{"formula": "BaPu2S5", "sg": "C2/m", "case": "Ru substitutional on Pu (Ru_Pu)", "xc": "ML-r2SCAN with HSE06 band edges", "remark": "further charges may be stable", "transition level above valence band (+1/0) [eV]": 0.6}
{"formula": "schafarzikite-type O4Sb2Zn", "case": "Co substitutional on Zn (Co_Zn)", "xc": "ML-hybrid DFT (HSE06)", "remark": "further charges may be stable", "transition level above valence band (+1/0) [eV]": 0.8}
{"formula": "MgZnNi2O4", "sg": "P4/mmm", "case": "interstitial Zn", "xc": "ML-hybrid DFT (HSE06)", "remark": "further charges may be stable", "transition level above valence band (+1/0) [eV]": 3.2}
{"formula": "HfO2", "sg": "P4_2/mnm", "case": "Nb substitutional on Hf (Nb_Hf)", "xc": "ML-hybrid DFT (HSE06)", "remark": "further charges may be stable", "transition level above valence band (+1/0) [eV]": 3.6}
{"formula": "Ag5GaGe2S9Zn", "sg": "P-1", "case": "In substitutional on Zn (In_Zn)", "xc": "ML-hybrid DFT (HSE06)", "remark": "further charges may be stable", "transition level above valence band (+1/0) [eV]": 1.9}
{"formula": "BeCd2Te3", "sg": "Cmc2_1", "case": "Te on the Cd site (Te_Cd)", "xc": "ML-r2SCAN+rVV10 with HSE06 band edges", "remark": "further charges may be stable", "transition level above valence band (+1/0) [eV]": 0.4}
{"formula": "AgS8Sc5", "sg": "C2/m", "case": "S self-interstitial (S_i)", "xc": "ML-hybrid DFT (HSE06)", "remark": "further charges may be stable", "transition level above valence band (+1/0) [eV]": 0.2}
{"formula": "La4Mn3O12", "sg": "P2_1/c", "case": "O-site vacancy (V_O)", "xc": "ML-DD-RSH-CAM", "remark": "further charges may be stable", "transition level above valence band (+1/0) [eV]": 2.8}
{"formula": "Al2Ca2GaLuO8", "sg": "Pmm2", "case": "La substitutional on Ca (La_Ca)", "xc": "ML-r2SCAN+rVV10 with HSE06 band edges", "remark": "further charges may be stable", "transition level above valence band (+1/0) [eV]": 5.4}
{"formula": "Au3O6Sc", "sg": "P-1", "case": "Co substitutional on Sc (Co_Sc)", "xc": "ML-hybrid DFT (HSE06)", "remark": "further charges may be stable", "transition level above valence band (+1/0) [eV]": 0.0}
{"formula": "NbO4Sc", "sg": "I4_1/amd", "case": "O-site vacancy (V_O)", "xc": "ML-hybrid DFT (HSE06)", "remark": "further charges may be stable", "transition level above valence band (+1/0) [eV]": 3.9}
{"formula": "Cd20Te16Se3S", "sg": "R3m", "case": "interstitial Te", "xc": "ML-hybrid DFT (HSE06)", "remark": "further charges may be stable", "transition level above valence band (+1/0) [eV]": 0.2}
{"formula": "LuNbO4", "sg": "P2/c", "case": "W on Nb's site", "xc": "ML-r2SCAN with HSE06 band edges", "remark": "further charges may be stable", "transition level above valence band (+1/0) [eV]": 3.8}
{"formula": "N5Si3Y", "sg": "P2_12_12_1", "case": "Zr substitutional on Y (Zr_Y)", "xc": "ML-hybrid DFT (HSE06)", "remark": "further charges may be stable", "transition level above valence band (+1/0) [eV]": 3.3}
{"formula": "Ba2Mg4MnSnTe10Tl2", "sg": "P-1", "case": "Tm substitutional on Mn (Tm_Mn)", "xc": "ML-hybrid DFT (HSE06)", "remark": "further charges may be stable; 4f levels left out", "transition level above valence band (+1/0) [eV]": 1.4}
{"formula": "Mg3O6Se", "sg": "R-3", "case": "Mg self-interstitial (Mg_i)", "xc": "ML-r2SCAN with HSE06 band edges", "remark": "further charges may be stable", "transition level above valence band (+1/0) [eV]": 3.8}
{"formula": "Y5ScN6", "sg": "C2/m", "case": "interstitial Li", "xc": "ML-r2SCAN with HSE06 band edges", "remark": "further charges may be stable", "transition level above valence band (+1/0) [eV]": 1.1}
{"formula": "MnS4Tl2", "sg": "Fd-3m", "case": "Tl self-interstitial (Tl_i)", "xc": "ML-hybrid DFT (HSE06)", "remark": "further charges may be stable", "transition level above valence band (+1/0) [eV]": 1.0}
{"formula": "double perovskite O6Sr2TaY", "case": "La substitutional on Sr (La_Sr)", "xc": "ML-r2SCAN with HSE06 band edges", "remark": "further charges may be stable", "transition level above valence band (+1/0) [eV]": 5.0}
{"formula": "Cd3O6S", "sg": "P-1", "case": "Lu substitutional on Cd (Lu_Cd)", "xc": "ML-r2SCAN with HSE06 band edges", "remark": "further charges may be stable", "transition level above valence band (+1/0) [eV]": 3.1}
{"formula": "GaSb", "sg": "P6_3mc", "case": "S substitutional on Sb (S_Sb)", "xc": "ML-r2SCAN+rVV10 with HSE06 band edges", "remark": "further charges may be stable", "transition level above valence band (+1/0) [eV]": 0.6}
{"formula": "InMg6NaO8", "sg": "Fm-3m", "case": "F substitutional on O (F_O)", "xc": "ML-r2SCAN with HSE06 band edges", "remark": "further charges may be stable", "transition level above valence band (+1/0) [eV]": 4.9}
{"formula": "MgSiN2", "sg": "I-42d", "case": "N on Mg's site", "xc": "ML-DD-RSH-CAM", "remark": "further charges may be stable", "transition level above valence band (+1/0) [eV]": 2.4}
{"formula": "MgN2Sn", "sg": "I-42d", "case": "Co substitutional on Sn (Co_Sn)", "xc": "ML-hybrid DFT (HSE06)", "remark": "further charges may be stable", "transition level above valence band (+1/0) [eV]": 0.7}
{"formula": "Ba2GaNbO6", "sg": "Fm-3m", "case": "W on Nb's site", "xc": "ML-r2SCAN with HSE06 band edges", "remark": "further charges may be stable", "transition level above valence band (+1/0) [eV]": 3.8}
{"formula": "BaMgBiF", "sg": "P4/nmm", "case": "Al on Mg's site", "xc": "ML-r2SCAN+rVV10 with HSE06 band edges", "remark": "further charges may be stable", "transition level above valence band (+1/0) [eV]": 1.4}
{"formula": "Zn4CdPb3O11", "sg": "P-43m", "case": "interstitial Zn", "xc": "ML-r2SCAN with HSE06 band edges", "remark": "further charges may be stable", "transition level above valence band (+1/0) [eV]": 1.3}
{"formula": "perovskite BiInO3", "sg": "Pna2_1", "case": "Cl substitutional on O (Cl_O)", "xc": "ML-r2SCAN with HSE06 band edges", "remark": "further charges may be stable", "transition level above valence band (+1/0) [eV]": 3.4}
{"formula": "ScSe3Si", "sg": "R-3", "case": "Br substitutional on Se (Br_Se)", "xc": "ML-hybrid DFT (HSE06)", "remark": "further charges may be stable", "transition level above valence band (+1/0) [eV]": 2.0}
{"formula": "AgGaCeS4", "sg": "Imma", "case": "Ga on Ag's site", "xc": "ML-r2SCAN with HSE06 band edges", "remark": "further charges may be stable", "transition level above valence band (+1/0) [eV]": 1.2}
{"formula": "LaOF", "sg": "Pmmn", "case": "F on O's site", "xc": "ML-hybrid DFT (HSE06)", "remark": "further charges may be stable", "transition level above valence band (+1/0) [eV]": 5.3}
{"formula": "Li8N2Te", "sg": "I4_1md", "case": "vanadium substitutional on Li", "xc": "ML-r2SCAN with HSE06 band edges", "remark": "further charges may be stable", "transition level above valence band (+1/0) [eV]": 2.8}